| Compound | Space group | Functional | Remark | Result |
|---|---|---|---|---|
| LiMo2O8Sc | P2/m | ML-r2SCAN meta-GGA | - | bulk modulus 73 GPa |
| Rb5SiAs3 | Pnma | ML-r²SCAN+rVV10 | - | hole mass 3.09 m_e |
| FeZn13/InGaAs2 (001) Schottky junction | - | ML-r²SCAN with HSE06 band edges | this method failed a lab check | electron barrier -0.04 eV |
| Pm-3m FeCo(110) on Cmcm CaSO4(001) | - | ML-r²SCAN+rVV10 with HSE06 band edges | this method failed a lab check | electron barrier 3.71 eV |